Estimates, from a fitted model

Columns: ML-estimated formation enthalpy [eV/atom]; ML-estimated bulk modulus K [gigapascals]
LiO14Sb9: -1.51 36.6
Ca2LaSbO6: -3.00 132
Ca2BaN2: -0.88 61
Ni2N6: 0.50 78
rhombohedral Ge2Cl2O3 (R-3): -1.60 17.8
BaSi2S5: -1.37 30.6
PO: -1.60 12.5
Ti5Bi6: -0.37 73